Crystal; Space group; Case; Functional; Result
Hf3Ga; I-4; neutral vacancy on the Hf sublattice, under hafnium-rich conditions; ML-DFT (r2SCAN); formation energy E_f 2.71 eV
Ni2V2O7; C2/c; -; ML-r²SCAN+U; conduction-band effective mass 5.4 m_0